Estimates, from a fitted model

For each compound: ML-estimated volume per atom [Å³]; ML-estimated room-temperature thermal conductivity [W/(m K)]; ML-estimated heat of formation [eV per atom]
Al₅.₉₇Sc₀.₀₃B₅O₁₅F₃: 8.9, 10.0, -3.24
K₂H₂SeBr₄O₂: 23, 0.61, -1.12
Li2Y2HfMo4O18: 12.7, 2.74, -2.65
SrSm₂CoO₅: 13.7, 1.89, -3.06
AlAs₃N₃Cl₉: 26, 1.15, -0.67
TmB₄Os₃: 11.3, 13.8, -0.47
Y₄NbClO₈: 14.1, 1.49, -3.60
LaBr3O10: 15.8, 1.42, -0.63
RbLiSnF₆: 15.0, 1.91, -2.97
CrB₀.₅N₁.₅: 8.7, 15.9, -0.75
GaAs(OF)₂: 14.1, 2.06, -2.10
KNaZrO₃: 15.5, 2.14, -2.83
ordered Cd₀.₇₅Hg₀.₂₅: 22, 58, -0.03
Ca₂Ge₉Sb₄O₂₆: 14.4, 2.20, -1.95
Cs₅S₅Cl: 38, 0.489, -1.34
V₄Se₄I₂O₁₇F₁₀: 14.5, 1.08, -1.73